README: all listed values are machine-learned estimates of what the stated method would give and should not be cited as calculations or measurements. Some random noise has been added.

If surrogate r2SCAN is used for one vanadium atom in an interstitial position at the Si(111) face beneath a layer of Ni3Sn4 (remark: an idealized interface), the resulting energy of segregation (dopant at the optimal interface site minus dopant in the semiconductor) is about -1.3 eV.
At the surrogate HSE06 level, the binding energy Eb (neutral defects, energy cost of separating the pair) for the Se-Ge pair (Se_O–Ge_Zr) in monoclinic zirconia is 2.0 eV.
With surrogate r2SCAN, the interfacial segregation energy for Pt at an interstitial site at the plane of contact between Ta2B and Si(110) (remark: an idealized interface) is -2.37 eV.
If surrogate HSE06 is used for the dopant-decorated vacancy ZnNV in diamond cubic Si (remark: all defects neutral), the resulting total cluster binding energy is about 4.33 eV.
With the surrogate HSE06 functional, the binding energy (positive if they attract) (between neutral defects) for the complex formed by F incorporated on the O sublattice and P incorporated on the O sublattice (FO–PO) in cuprite (dicopper oxide) works out to about 2.33 eV.
